Output of a DFT surrogate for materials that may not exist (not first-principles results)

We ran ML-r²SCAN+U on MnAl2O4 (Fd-3m) (at 300 K) and found that its lattice thermal conductivity without isotope scattering is 20 W m-1 K-1.
We ran ML-r²SCAN+U on FeAsO₃ (C2/m) (300 K) and found that its lattice thermal conductivity without isotope scattering is 5 W m-1 K-1.
We ran ML-r²SCAN+rVV10 on BaSrAg2P2 (P-3m1) (at 300 K) and found that its lattice thermal conductivity without isotope scattering is 4 W m-1 K-1.
We ran ML-r2SCAN meta-GGA on Pt3Sn2Si3P6 (I-43m) (temperature: 300) and found that its κ_L (avg., isotopically pure, 300 K, r2SCAN-BTE) is 6 W m-1 K-1.
When Pb₃Cu₇Cd₃PrS₁₄ (I4̄) is calculated with ML-r2SCAN meta-GGA, the κ_L (avg., isotopically pure, 300 K, r2SCAN-BTE) is 2.0 W m-1 K-1.
When Li₂CaP₄O₁₂ (P4/nbm) (300 K) is calculated with ML-r2SCAN meta-GGA, the lattice thermal conductivity without isotope scattering is 4 W m-1 K-1.
We ran ML-r2SCAN meta-GGA on Sr3Rh(CN)3 (P63/m) (at 300 K) and found that its lattice thermal conductivity without isotope scattering is 1.6 W m-1 K-1.
We ran ML-r2SCAN meta-GGA on MoTiLi₂O₆ (R3) (300 K) and found that its lattice thermal conductivity without isotope scattering is 4 W m-1 K-1.
We ran ML-r2SCAN meta-GGA on AlHfTaN4 (P4122) (temperature: 300) and found that its κ_L (avg., isotopically pure, 300 K, r2SCAN-BTE) is 12 W m-1 K-1.
We ran ML-r2SCAN meta-GGA on SnHfRb₂Cs₆O₈ (Pc) and found that its κ_L (avg., isotopically pure, 300 K, r2SCAN-BTE) is 0.5 W m-1 K-1.
We ran ML-r2SCAN meta-GGA on K6Pa3InPt3O14 (P-3m1) (at 300 K) and found that its lattice thermal conductivity without isotope scattering is 2.8 W m-1 K-1.
We ran ML-r²SCAN+rVV10 on TlGa3Al4I16 (P1) and found that its κ_L (avg., isotopically pure, 300 K, r2SCAN-BTE) is 0.24 W m-1 K-1.
When LiBe2AlS4 (I-4) (temperature: 300) is calculated with ML-r2SCAN meta-GGA, the κ_L (avg., isotopically pure, 300 K, r2SCAN-BTE) is 36 W m-1 K-1.
When Co₂SnO₃ (Cc) is calculated with ML-r²SCAN+rVV10, the κ_L (avg., isotopically pure, 300 K, r2SCAN-BTE) is 4 W m-1 K-1.
We ran ML-r²SCAN+rVV10 on GaCo₂V₂Sb (I4̄2d) and found that its κ_L (avg., isotopically pure, 300 K, r2SCAN-BTE) is 17 W m-1 K-1.
When Ga₃Be₅Si₅N₁₃ (Pnma) is calculated with ML-r2SCAN meta-GGA, the κ_L (avg., isotopically pure, 300 K, r2SCAN-BTE) is 45 W m-1 K-1.
When Al2Tl3PbF11 (R3c) (at 300 K) is calculated with ML-r²SCAN+U, the lattice thermal conductivity without isotope scattering is 0.6 W m-1 K-1.
When CrYS₃ (Pnma) (300 K) is calculated with ML-r2SCAN meta-GGA, the lattice thermal conductivity without isotope scattering is 3 W m-1 K-1.
When ZrLiSbS₄ (P4mm) (temperature: 300) is calculated with ML-r2SCAN meta-GGA, the κ_L (avg., isotopically pure, 300 K, r2SCAN-BTE) is 2.4 W m-1 K-1.
We ran ML-r²SCAN+rVV10 on Pb₂CuGaUSe₂S₅ (Cmc2₁) (300 K) and found that its lattice thermal conductivity without isotope scattering is 0.8 W m-1 K-1.
We ran ML-r²SCAN+rVV10 on ScAs₃Se₆ (Amm2) (300 K) and found that its lattice thermal conductivity without isotope scattering is 1.4 W m-1 K-1.
We ran ML-r2SCAN meta-GGA on BaSiN₂ (C2) (300 K) and found that its lattice thermal conductivity without isotope scattering is 7 W m-1 K-1.
We ran ML-r2SCAN meta-GGA on KBBF (KBe₂(BO₃)F₂) (R3̄c) (300 K) and found that its lattice thermal conductivity without isotope scattering is 4 W m-1 K-1.
We ran ML-r2SCAN meta-GGA on Sc4HfGe2O12 (Pmmn) and found that its κ_L (avg., isotopically pure, 300 K, r2SCAN-BTE) is 12 W m-1 K-1.
We ran ML-r2SCAN meta-GGA on MgSr₃BaRbSbTe₄ (P4/nmm) (temperature: 300) and found that its κ_L (avg., isotopically pure, 300 K, r2SCAN-BTE) is 3.0 W m-1 K-1.
We ran ML-r2SCAN meta-GGA on PuLiNaS₃ (P2₁/m) (300 K) and found that its lattice thermal conductivity without isotope scattering is 1.9 W m-1 K-1.
We ran ML-r2SCAN meta-GGA on MnHC₂O₃ (P2₁/c) (300 K) and found that its lattice thermal conductivity without isotope scattering is 2.4 W m-1 K-1.
We ran ML-r2SCAN meta-GGA on MgGeS2 (Cm) (temperature: 300) and found that its κ_L (avg., isotopically pure, 300 K, r2SCAN-BTE) is 5 W m-1 K-1.
When ScCl2 (P63/mmc) (temperature: 300) is calculated with ML-r²SCAN+rVV10, the κ_L (avg., isotopically pure, 300 K, r2SCAN-BTE) is 12 W m-1 K-1.
When Mg2TeSe (R3m) is calculated with ML-r²SCAN+rVV10, the κ_L (avg., isotopically pure, 300 K, r2SCAN-BTE) is 13 W m-1 K-1.
We ran ML-r2SCAN meta-GGA on beryllium silicate (Be₂SiO₄) (I4̄) (temperature: 300) and found that its κ_L (avg., isotopically pure, 300 K, r2SCAN-BTE) is 93 W m-1 K-1.
We ran ML-r2SCAN meta-GGA on RhAgGeS₄ (Imma) and found that its κ_L (avg., isotopically pure, 300 K, r2SCAN-BTE) is 5 W m-1 K-1.